Estimates, from a fitted model

# ML-estimated electronic dielectric constant
sphalerite-type cuprous fluoride: 3.46
CuS4Se: 6.4
CsFe2Cl7: 3.47
Al0.91In0.09N: 4.32
MnBi0.03Sb1.97Te4: 30.3
chalcopyrite MgP2Sn: 7.9
Rb4Tb2Bi2Br2O7: 3.67
Sb2PtSe4: 16.1
ordered In0.4Ga0.6Sb: 15.0
KHfCrS4: 5.9
Pb1.83Mg0.93Ta1.07O6.39: 5.3
TbGaO3: 3.93
Ti0.75Zr0.25O2: 5.7
HfSi2S6: 5.3
Bi2NiS4 (space group C2/m): 12.5
Ba0.9Ca0.1O: 3.82
SC: 3.34
InB2N3 (space group P63mc): 5.1
NaLu3F10: 2.22
Ca3Sb0.99As0.01N: 8.4
Al(BS2)3: 4.68
Eu3Ta3O11: 4.59
CrFe3.99Ru0.01P12: 19.7
Cd3BiAuBr12: 4.29